Estimated by a model fitted to DFT

4H-SiC, P on Si's site next to interstitial Fe / estimated HSE06 / binding energy for P_Si(+1) + Fe_i(+1) → P_Si–Fe_i(+2): -0.49 eV